# A fitted model's guesses for real and hypothetical materials

| crystal | space group | theory | ε<sub>∞</sub> (r2SCAN) |
|---|---|---|---|
| CaCrO<sub>4</sub> | Cmcm, #63 | ML-r²SCAN | 3.35 |